1. GaSb/Zn0.3125Mg0.6875Te on Zn0.125Cd0.875Te(001): ML-HSE06+SOC (remark: this method failed a lab check) valence-band offset (first layer minus the second layer) 1.30 eV
2. In₀.₅₆₂₅Ga₀.₄₃₇₅As₀.₉₃₇₅P₀.₀₆₂₅–MgTe₀.₁₈₇₅S₀.₈₁₂₅ heterointerface on Zn₀.₅₆₂₅Cd₀.₄₃₇₅S(001): ML-HSE06+SOC (remark: this method failed a lab check) valence-band offset (first layer minus the second layer) 1.49 eV
3. Ga₀.₂₅Al₀.₇₅N–Al₀.₉₃₇₅In₀.₀₆₂₅N heterointerface on In₀.₁₂₅Ga₀.₈₇₅N(0001): ML-HSE06+SOC (remark: this method failed a lab check) valence-band offset (first layer minus the second layer) 0.12 eV
4. In₀.₆₂₅Ga₀.₃₇₅As₀.₆₈₇₅P₀.₃₁₂₅–In₀.₀₆₂₅Al₀.₉₃₇₅As₀.₉₃₇₅Sb₀.₀₆₂₅ heterointerface on Al₀.₃₇₅Ga₀.₆₂₅As(001): ML-HSE06+SOC (remark: this method failed a lab check) valence-band offset (first layer minus the second layer) 0.38 eV
5. GaAs0.5625Sb0.4375/AlAs0.5Sb0.5 on InP(110): ML-HSE06+SOC (remark: this method failed a lab check) valence-band offset (first layer minus the second layer) 0.43 eV
6. Zn0.5Cd0.5Te/Hg0.3125Cd0.6875Te on CdTe(001): ML-HSE06+SOC (remark: this method failed a lab check) valence-band offset (first layer minus the second layer) -0.08 eV
7. Mg₀.₀₆₂₅Cd₀.₁₂₅Zn₀.₈₁₂₅O–Zn₀.₈₇₅Mg₀.₁₂₅O heterointerface on GaN(0001): ML-HSE06+SOC (remark: this method failed a lab check) valence-band offset (first layer minus the second layer) 0.09 eV
8. Zn0.375Cd0.625Se/In0.1875Al0.3125Ga0.5Sb on GaAs0.8125P0.1875(001): ML-HSE06+SOC (remark: this method failed a lab check) valence-band offset (first layer minus the second layer) -1.76 eV